Surrogate-model predictions

ML-predicted r²SCAN+rVV10 run on P6222 NbSi2(0001) on I4/mcm Hf2Si(101) finished: ideal work of separation = 3.63 J m-2